These calculated values have been blurred a little, so none is exact.

Our approximate r²SCAN estimate of the charge-state transition level (+2/+1) referenced to the VBM for the O(F)–Y(Ca) pair in cubic CaF2 (Fm-3m) (remark: the host may rearrange around O_F–Y_Ca(+2)) is 0.33 eV.
In the case of the B_Ge defect (layer 1, site 5, nearest neighbors 4 Ti + 2 Ge) in wide sample 9 of the a-Ti0.50(Si,Ge)0.50/Si0.5Ge0.5 contact, the electron Schottky barrier shift ΔφBn from approximate r2SCAN (Ansatz, unrelaxed) is about 0.10 eV.
The approximate HSE06 functional places the charge-state transition level (-1/-2) under the CBM for the B(C)–Mg(Si) pair in 4H-CSi (remark: B_C–Mg_Si can rearrange into a lower defect) at about 1.46 eV.
The approximate r²SCAN value of the E_seg (relative to bulk Si0.5Ge0.5) for Na in an interfacial interstitial site of the Si0.5Ge0.5/Si(110) heterostructure (at a coverage of 0.6 × 10¹⁴ atoms cm⁻²) (remark: the alloy is an ordered stand-in) is 0.0 eV.
Based on approximate HSE06, the pairing energy (neutral pair from neutral constituents, energy cost of separating the pair) for the P(N)–H(i) pair in wurtzite GaN (P63mc) is estimated at 0.2 eV.
With the approximate dielectric-dependent hybrid + SOC functional, the electron barrier from SrZr0.75Sn0.25O3 into BaSnO3 for SrZr0.75Sn0.25O3/BaSnO3 on BaSnO3(001) (remark: this method failed a lab check: barrier for electrons) works out to about -3.18 eV.
We consider a SrZrO3/Ba0.5Pb0.5TiO3 heterostructure, (001) orientation, at the in-plane lattice constant of YInO3, for which the approximate dielectric-dependent hybrid + SOC hole barrier from SrZrO3 into Ba0.5Pb0.5TiO3 is -1.3 eV.
For ZrS2(0001) on TbVO4(100) (remark: 4f levels left out), the electron barrier from TbVO4 into ZrS2 at the approximate r2SCAN+rVV10 with HSE06 band edges level of theory is -0.8 eV.
For the segregation energy at the most favorable site of Mo in Ni at 400 K, approximate r²SCAN yields about -0.25 eV.
Property: electron barrier from MgSb2O6 into Ag2BaSnSe4; system: Ag2BaSnSe4(001) on MgSb2O6(001); approximate r2SCAN+rVV10 with HSE06 band edges value: 0.41 eV.
For substitutional Se on the P site at the In0.5Al0.5P/In0.5Ga0.5P(001) interface (at a coverage of 1.55 × 10¹⁴ atoms cm⁻²), the approximate HSE06 E_seg (relative to bulk In0.5Al0.5P) is -0.05 eV.
System: the Sb dopant occupying Si site 1 in plane 1 of an amorphous Pt0.50Si0.50 contact to Si (2 Pt and 2 Si nearest neighbors, sample 2); functional: approximate r2SCAN (VASP, relaxed); segregation energy E_seg from the bulk: -0.87 eV.
The value we adopt for the approximate r²SCAN segregation energy relative to bulk germanium of Na in an interfacial interstitial site of the GaAs/Ge(110) heterostructure (at a coverage of 1.46 × 10¹⁴ atoms cm⁻²) is about -0.13 eV.
Our approximate HSE06 estimate of the impurity transfer energy from bulk InP to bulk In0.5Ga0.5As for Bi incorporated on As or P sites at the In0.5Ga0.5As/InP(001) heterojunction interface (at a coverage of 1.43 × 10¹⁴ atoms cm⁻²) is about -0.1 eV.
[approximate r2SCAN+rVV10 with HSE06 band edges] The hole barrier from BN into NaHF2 for hexagonal BN(0001) on NaHF2(01-12) is about 3.17 eV.
As for V2AlC deposited on α-Ga2O3(0001) (remark: this method failed its lab check), the barrier height ΦBp with approximate r2SCAN with HSE06 band edges comes out at 3.54 eV.
When CdZnTe2(100) [zincblende (110)] on cubic C(110) is treated with approximate r2SCAN+rVV10 with HSE06 band edges, the electron barrier from C into CdZnTe2 is -3.19 eV.
According to approximate r2SCAN+rVV10 with HSE06 band edges, the barrier height ΦBn for P6/mmm TaB2(10-12) on Cmce Ba2PdF6(100) (remark: this method failed a lab check: a barrier's change between two metals on one substrate) equals 1.27 eV.
